Machine-learning estimates, not calculations

| formula | system | functional | long-range migration barrier [eV] |
|---|---|---|---|
| SiC | interstitially diffusing N carrying total charge -2, 4H | ML-predicted HSE06 | 2.34 |